Estimates for ideal, clean interfaces

At the ML-estimated r2SCAN+rVV10 level, the tetragonal Nb4N5(001)/B1 NdTe(100) interface shows an interfacial work of separation of 1.46 J/m². At the ML-estimated r2SCAN+rVV10 level, the cubic Ni3Ge(111)/hexagonal Zr5Al3C(0001) interface shows an interfacial work of separation of 3.79 J/m².